Rough figures, taken from calculations and perturbed at random

crystal; case; theory; binding energy (positive if they attract) (between neutral defects) [eV]
4H-carborundum; (As_Si–Cl_C) defect complex; approximate HSE; 1.56